Approximate values from a learned model for known or invented materials (not simulated directly)

Formula & Functional & Remark & Cation coordination number (mean) \\
\hline
amorphous Ta79Zr21 oxide & ML-r²SCAN+rVV10 & a learned potential made the glass & 5.8 \\